Machine-learning estimates, not calculations

According to estimated r2SCAN+rVV10, an IrGe4 (0001)/niobium diselenide (0001) junction has a work of separation W_sep of 1.25 J/m².
At the estimated r2SCAN+rVV10 level, a Cu2SnTe3 (101)/titanium trialuminide (101) junction shows a work of separation W_sep of 1.83 J/m².
At the estimated r2SCAN+rVV10 level, an erbium antimonide (100)/Ni3Ge (111) junction shows a work of separation W_sep of 2.11 J/m².
At the estimated r2SCAN+rVV10 level, Im-3m Fe(100) on I4/mmm Bi2O2Te(101) (remark: this method failed a lab check: work of separation) shows a work of separation W_sep of 1.62 J/m².
According to estimated r2SCAN+rVV10, an aluminum (111)/niobium-germanium (110) junction has a work of separation W_sep of 4.22 J/m².
According to estimated r2SCAN+rVV10, a PtTe (0001)/aluminum tetraoxycarbide (110) junction (remark: this method failed a lab check: work of separation) has a work of separation W_sep of 0.35 J/m².
At the estimated r2SCAN+rVV10 level, Pbam Y4C5(100) on P63mc ZnS(10-10) (remark: this method failed a lab check: work of separation) shows a work of separation W_sep of 1.82 J/m².
According to estimated r2SCAN+rVV10, a SrTl (100)/AgLaOS (001) junction (remark: this method failed a lab check: work of separation) has a work of separation W_sep of 2.25 J/m².
According to estimated r2SCAN+rVV10, an aluminum (100)/gold(I) iodide (001) junction (remark: this method failed a lab check: work of separation) has a work of separation W_sep of 0.3 J/m².
According to estimated r2SCAN+rVV10, a nickel diantimonide (010)/Cu2SiS3 (010) junction (remark: this method failed a lab check: work of separation) has a work of separation W_sep of 0.98 J/m².
At the estimated r2SCAN+rVV10 level, a TbHg (100)/NbRu (110) junction shows a work of separation W_sep of 3.46 J/m².
At the estimated r2SCAN+rVV10 level, Fm-3m Rh(111) on P63/mmc Re(10-11) shows a work of separation W_sep of 5.65 J/m².
According to estimated r2SCAN+rVV10, Fm-3m NdSe(100) on Fm-3m Au(100) has a work of separation W_sep of 2.05 J/m².
At the estimated r2SCAN+rVV10 level, P4/mmm FePt(101) on Fm-3m Pt(111) shows a work of separation W_sep of 4.59 J/m².
At the estimated r2SCAN+rVV10 level, a nickel monoboride (110)/scandium monosulfide (100) junction shows a work of separation W_sep of 2.11 J/m².
According to estimated r2SCAN+rVV10, a HfPdSn (110)/KLaO2 (10-14) junction has a work of separation W_sep of 1.26 J/m².